Antisite Zn on the O sublattice (ZnO) in CuZn₂O₃ (Imm2, no. 44) was studied in ML-HSE (remark: further charges may be stable), where its charge-state transition level (0/-) referenced to the VBM equals 2.09 eV.

the Ta host with N solute at T = 400 K was studied in ML-r²SCAN, where its free energy of solute segregation to grain boundaries equals -1.34 eV.

Ba₅GeP₂ (P2₁/m, no. 11) was studied in ML-r²SCAN, where its formation energy equals -0.98 eV/atom.

Within ML-r2SCAN+rVV10, the monoclinic Ta₆S(101̄)/orthorhombic YGe(010) interface (remark: this method failed a lab check) is found to have an ideal work of separation (W_sep) of 2.71 J m-2.

A (051)-oriented surface of BaCaAuZn (Amm2, no. 38) was studied in ML-r²SCAN, where its surface energy γ equals 0.53 J m-2.

TlV3O8 (P-3) was studied in ML-HSEsol, where its electronic dielectric constant equals 4.46.

Within ML-r²SCAN, amorphous Sb56Ti31Ga13 oxide (remark: a learned potential made the glass) is found to have a low-frequency dielectric constant of 16.8.

Within an ML model of a dielectric-dependent hybrid+SOC, the SrSn₀.₂₅Ti₀.₇₅O₃/Sr₀.₅Ca₀.₅Zr₀.₅Ti₀.₅O₃ interface (substrate: KTaO₃(001)) (remark: this method failed a lab check) is found to have a valence band offset of SrSn₀.₂₅Ti₀.₇₅O₃ with respect to Sr₀.₅Ca₀.₅Zr₀.₅Ti₀.₅O₃ of 0.29 eV.